Estimated by a model fitted to DFT

surrogate HSE gives the Cl-F pair (ClC–FC) in 4H-carborundum (remark: shallow levels aren't counted) a (4+/3+) charge transition level below the CBM of 1.96 eV.

surrogate HSE gives As on N's site next to Ga on Al's site in wurtzite AlN [P63mc] (remark: shallow levels aren't counted) a (3+/2+) charge transition level above the VBM of 0.48 eV.